La4PtSe3 (space group Cmmm) was studied in ML-r2SCAN, where its estimated band gap equals 0.00 eV.
Within ML-r2SCAN, GaPd₃La₄ (space group Pmm2, No. 25) is found to have an estimated band gap of 0.00 eV.